According to ML-r²SCAN, melt-quenched amorphous Sb53Ta17Se23Te7 (remark: a learned potential made the glass) has a low-frequency dielectric constant of 32.7.

At the ML-r²SCAN level, melt-quenched amorphous H30B48Sb22 (mass density 2.069 g cm⁻³) (remark: a learned potential made the glass) shows a low-frequency dielectric constant of 14.7.